Estimated by a model fitted to DFT

ML-predicted r2SCAN+rVV10 run on tetragonal WO3 (001) with a cubic HoTl (100) overlayer (remark: this method failed a lab check: work of separation) finished: work of separation = 3.87 J/m2
ML-predicted r2SCAN+rVV10 run on WC-type ZrTe (10-10) with a cubic Nb3Sn (110) overlayer finished: work of separation = 1.84 J/m2